Estimates, from a fitted model

Each compound, then its ML-estimated atomic volume Ω [Å³]
Na8ThMo6O24 14.72
FeH8Pa5N2Cl3 13.68
RbNaNpS3 26.8
Pa0.8La0.2Ge 23.5
NaUVO6 [P21/c] 14.69
UTiTa2O10 13.33
Ba6ThTa3In3O20 14.64
U2Ir6O19 12.11
RbNpW2O8 14.22
Na6U2Te4O21 [P-1, no. 2] 13.94
Ba2K2UTe4O2 31.3
U5H2S2 18.43
Na2U3P2O15 15.00
ThAlSn2 25.5
U2GeP2H2O14 [P2_1/c, no. 14] 13.74
ThFe6 [Pnma] 14.68
Sr2PaInO6 14.70
PuNa5I6 [C2/m, no. 12] 35.2
TlCuUIr3 17.08